These calculated values have been blurred a little, so none is exact

low quartz (SiO2), complex of tin substituting for silicon and a fluorine interstitial / approximate HSE06 (remark: Sn_Si–F_i can rearrange into a lower defect) / 0/-1 level, VBM-referenced 1.39 eV
zinc-blende GaP, Te at a site normally held by P immediately neighbouring a single S atom replacing P / approximate HSE06 (remark: the host may rearrange around S_P–Te_P(0)) / binding energy of the pair in charge state 0 1.12 eV
m-ZrO2, substitutional Y on the Zr site as a nearest neighbour of substitutional Si on the Zr site / approximate HSE06 (remark: the host may rearrange around Si_Zr–Y_Zr(+1)) / binding energy (positive if they attract) (Si_Zr(+1) + Y_Zr(0) → Si_Zr–Y_Zr(+1)) 0.6 eV
Hf0.5Zr0.5O2 in hafnia's polar orthorhombic form, with Hf and Zr in alternate (001) planes, nearest-neighbour configuration of the Sr-on-Hf substitution and substitutional La on the Hf site / approximate HSE06 / complex binding energy with E_F at mid-gap 0 eV
alpha-Al2O3 [R-3c], Cl on O's site next to Zr on Al's site / approximate HSE06 (remark: some electrons of Cl_O–Zr_Al(-3) may be the host's own; the host may rearrange around Cl_O(-1)) / Fermi-level-dependent binding energy at the conduction band's bottom 1.59 eV
β-Si3N4, nearest-neighbor pair of interstitial H and P in place of one Si atom / approximate HSE06 (remark: some electrons of P_Si–H_i(-4) may be the host's own; P_Si–H_i(-4) may not be converged) / position of the -2/-4 level above the VBM 5.26 eV
4H-SiC, Mg_Si-P_C complex / approximate HSE06 / thermodynamic 0/-1 level above the valence band 1.1 eV
ZrSiO4 [I41/amd], La_Zr-La_Zr complex / approximate HSE06 / binding energy (positive if they attract) (La_Zr(-1) + La_Zr(0) → La_Zr–La_Zr(-1)) -0.09 eV
wurtzite AlN, nearest-neighbor pair of a Be_Al substitution and a Be_Al substitution / approximate HSE06 / -1/-2 level relative to the VBM 1.82 eV
polar orthorhombic HfO2 [Pca21], C on O's site next to C on O's site / approximate HSE06 (remark: a level of C_O–C_O may be missing) / binding energy associated with C_O(-1) + C_O(-1) → C_O–C_O(-2) 3.29 eV
hexagonal BN, nearest-neighbor pair of the B vacancy and C at a B site / approximate HSE06 (remark: v_B can rearrange into a lower defect) / complex binding energy, C_B(0) + v_B(-1) → C_B–v_B(-1) 2.11 eV
TiN [Fm-3m], Zn on the Ti site paired with a Ti vacancy, rock-salt / approximate r2SCAN / activation energy for migration (in all three dimensions) 3.69 eV
wurtzite GaN [P63mc], complex of Ge occupying one Ga site and the Ga monovacancy at nearest-neighbour separation / approximate HSE06 / neutral complex dissociation energy 2.35 eV
bixbyite In2O3, nearest-neighbour pair of the O interstitial and substitutional Hf on the In site / approximate HSE06 / Fermi-level-dependent binding energy at the host's own trapped hole's level -0.72 eV
α-BeO, Li at a site normally held by Be next to a vacancy left by a missing Be atom / approximate HSE06 (remark: Li_Be–v_Be can rearrange into a lower defect) / location of ε(-1/-2) above the valence band edge 2.31 eV
In0.5Ga0.5As, with In and Ga in alternate (001) planes (the real alloy is mostly random), +1 state of Cr in interstitial configuration, unpaired electrons: 5 / approximate r2SCAN / migration energy (within the (0 0 1) plane) 0.96 eV